Machine-learning estimates, not calculations

hexagonal CuScO2(11-20) on top of tetragonal BaWO4(001) was studied in ML-r2SCAN+rVV10, where its work per unit area to separate the interface into two free surfaces equals 0.98 J/m^2.